Output of a DFT surrogate for materials that may not exist (not simulated directly):

Q: What does ML-evGW0 give for rhombohedral Mg4FeS5 [R-3m]?
A: The predicted band gap is 2.39 eV.